Machine-learning estimates, not calculations

MoN (10-10) [P6₃mc] on top of SiS₂ (010) [Ibam]
functional: surrogate r2SCAN+rVV10
remark: this method failed a lab check: work of separation
work of separation: 0.3 J/m²

YH₂ (111) [Fm-3m] on top of FeCo (110) [Pm-3m]
functional: surrogate r2SCAN+rVV10
work of separation: 2.3 J/m²